Rough figures, taken from calculations and perturbed at random

{"formula": "β-Ga2O3", "case": "complex of a C_O substitution and F replacing an O atom", "xc": "approximate HSE06", "remark": "C_O–F_O(+5) may not be converged; the host may rearrange around C_O–F_O(+3)", "thermodynamic charge transition level (+5/+3) from the valence band [eV]": 2.17}
{"formula": "monoclinic HfO2", "case": "nearest-neighbour pair of Si substituting for Hf and one Sc atom in place of a host Hf atom", "xc": "approximate HSE06", "ε(0/-1) above the valence band maximum [eV]": 1.03}
{"formula": "α-quartz SiO2", "case": "Hf_Si-Cu_i complex", "xc": "approximate HSE06", "(+2/+1) level measured from the valence band maximum [eV]": 1.2}
{"formula": "rhombohedral LaAlO3", "sg": "R-3c", "case": "vacant O site as a nearest neighbour of a single O vacancy", "xc": "approximate HSE06", "location of ε(+2/+1) above the valence band edge [eV]": 3.05}
{"formula": "C", "sg": "Fd-3m", "case": "substitutional As on the C site paired with O on the C sublattice at nearest-neighbour distance", "xc": "approximate HSE06", "remark": "As_C–O_C(0) has rearranged away from the named sites; As_C–O_C(-1) is lower with its parts further apart", "transition level for 0/-1 relative to the VBM [eV]": 4.04}
{"formula": "hexagonal GaN", "case": "complex of C in place of one Ga atom and a V_N vacancy", "xc": "approximate HSE06", "remark": "C_Ga–v_N can rearrange into a lower defect", "association energy for C_Ga(+1) + v_N(-1) → C_Ga–v_N(0) [eV]": 2.21}
{"formula": "alpha-Al2O3", "sg": "R-3c", "case": "complex of C occupying one O site and Mg occupying one Al site at nearest-neighbour separation", "xc": "approximate HSE06", "remark": "C_O–Mg_Al(-3) has rearranged away from the named sites", "reaction energy gain for C_O(-2) + Mg_Al(-1) → C_O–Mg_Al(-3) [eV]": -0.78}
{"formula": "A-type La2O3", "case": "F on the O sublattice and N occupying one O site on neighbouring sites", "xc": "approximate HSE06", "remark": "F_O–N_O(+1) is lower with its parts further apart", "CBM-referenced depth of ε(+1/0) [eV]": 3.16}